{"compound": "SeTaTe(010) surface", "space_group": "Cm, monoclinic", "method": "ML-RPBE", "RPBE-calculated adsorption energy E_ads for OH [eV]": -0.96}
{"compound": "AgAuCa(010) surface", "space_group": "Imm2, orthorhombic", "method": "an ML model of the study of adsorption in HSE06 (starting from r2SCAN's structures)", "energy of adsorption of CO from the Heyd–Scuseria–Ernzerhof (HSE06) functional [eV]": -0.48}
{"compound": "PRu₅Ta₂(101) surface", "space_group": "Pbam, orthorhombic", "method": "ML-RPBE", "energy of nitrogen adsorption with the revised Perdew–Burke–Ernzerhof (RPBE) functional [eV]": -1.10}
{"compound": "Pd4Bi3", "space_group": "P-3m1", "system": "(11-20) surface", "method": "an ML model of the study of adsorption in HSE06+D4 (starting from r2SCAN's structures)", "ΔE_ads(H₂O) at the HSE06-D4 level [eV]": -0.36}
{"compound": "Cu₄Ga₂Zr₃(001) surface", "space_group": "C2/m, monoclinic", "method": "ML-RPBE", "energy of sulfur adsorption with the revised Perdew–Burke–Ernzerhof (RPBE) functional [eV]": -2.63}
{"compound": "Y4CoRu", "space_group": "C2/c", "system": "(10-1) surface", "method": "ML-RPBE", "RPBE-calculated adsorption energy E_ads for COOH [eV]": -2.29}
{"compound": "Mn3Ni5PtPb", "space_group": "Pmm2", "system": "(001) surface", "method": "ML-RPBE", "energy of hydrogen adsorption with the revised Perdew–Burke–Ernzerhof (RPBE) functional [eV]": -0.14}
{"compound": "As₄NiPd(001) surface", "space_group": "P2₁/c, monoclinic", "method": "an ML model of the study of adsorption in HSE06 (starting from r2SCAN's structures)", "DFT-HSE06 adsorption energy of atomic sulfur [eV]": 0.15}
{"compound": "Bi₂MnZr₄(101) surface", "space_group": "I4/mcm, tetragonal", "method": "ML-r2SCAN", "meta-GGA (r2SCAN) adsorption energy for *O [eV]": -3.15}
{"compound": "Ti6Ru8Pd3", "space_group": "Fm-3m", "system": "(110) surface", "method": "an ML model of the study of adsorption in HSE06 (starting from r2SCAN+rVV10's structures)", "DFT-HSE06 adsorption energy of atomic oxygen [eV]": -1.81}
{"compound": "CsLiAu2", "space_group": "I-42d", "system": "(110) surface", "method": "ML-RPBE", "energy of oxygen adsorption with the revised Perdew–Burke–Ernzerhof (RPBE) functional [eV]": 0.44}
{"compound": "La₆SiZn₅(110) surface", "space_group": "Cmmm, orthorhombic", "method": "ML-RPBE", "RPBE-calculated adsorption energy E_ads for CO [eV]": -1.26}
{"compound": "ordered VW₀.₅Mo₀.₅(100) surface", "space_group": "F4̄3m, cubic", "method": "ML-RPBE", "energy of nitrogen adsorption with the revised Perdew–Burke–Ernzerhof (RPBE) functional [eV]": -2.32}
{"compound": "Pt3Zn", "space_group": "I4/mmm", "system": "(001) surface", "method": "ML-r2SCAN", "r2SCAN-calculated adsorption energy E_ads for OOH [eV]": 3.48}
{"compound": "O₁₂UYb₆(001) surface", "space_group": "P4/mnc, tetragonal", "method": "an ML model of the study of adsorption in HSE06+D4 (starting from r2SCAN's structures)", "H adsorption energy (HSE06+D4) [eV]": -1.07}
{"compound": "Y3Hf5Cu12Si8", "space_group": "P4mm", "system": "(112) surface", "method": "an ML model of the study of adsorption in HSE06 (starting from r2SCAN's structures)", "DFT-HSE06 adsorption energy of atomic fluorine [eV]": -2.40}